Estimates only: a machine-learned model predicted what each named method would give, and no value below is a calculation or measurement. Some random noise has been added.

As for indium(101) deposited over 8.0 atoms/nm² of P on tantalum hemicarbide (0001) (remark: not checked against measurements), the work of separation with estimated r2SCAN comes out at 0.8 J m-2.
Question: For tantalum(110) on zirconium nitride (001) with 1/2 ML of H between them (remark: this method has passed no lab check, and failed one on pairs that react), what is the work of separation in estimated r2SCAN+rVV10? Answer: 2.6 J m-2.
Note on the platinum(001)/lanthanum oxyorthosilicate (100) stack with 13.3 atoms of Si per square nanometre between the layers (remark: this method failed a lab check: a work of adhesion's change between two substrates): relaxed work of separation (impurity left on the energetically preferred surface) with estimated r2SCAN+rVV10 is 1.4 J m-2.
When the tungsten(110)-on-pentatitanium trisilicide (10-10) interface carrying 7.3 atoms of Zr per square nanometre (remark: this method has passed no lab check, and failed one on pairs that react) is treated with estimated r2SCAN+rVV10, the relaxed adhesion energy (work per area to split the interface, minimized over which surface keeps the impurity) is about 3.12 J m-2.
Modelling a film of nickel(001) on tetragonal zirconia-structured zirconia(101) with 4.4 F atoms per square nanometre at the interface (remark: not checked against measurements) with estimated r2SCAN, one finds that the relaxed work of separation (impurity left on the energetically preferred surface) is 1.0 J m-2.
